compound & symmetry & method & hole effective mass m_h* [m_0] \\
\hline
BaTcO₄F & No. 15 & ML-DFT-r2SCAN & 10.1 \\